Values estimated by a neural network for possibly hypothetical materials

Calculations on a Tc₃Ni gate on ZrO₂, interfacial oxygen 4.5 nm⁻² with ML-r²SCAN (remark: a learned potential made the glass) yield a unrelaxed work of separation of 2.8 J/m².

Calculations on the CaIn₃Ge₄ (10-1) surface (P2/c) with an ML model of the study of adsorption in HSE06+D4 (starting from r2SCAN+rVV10's structures) yield an adsorption energy of H by HSE06+D4 of -0.2 eV.